Surrogate-model predictions for real and hypothetical materials:

- ClS₂ (P2₁, #4): ML-r2SCAN+rVV10 and r2SCAN polaron mass for electrons 2.04 m_e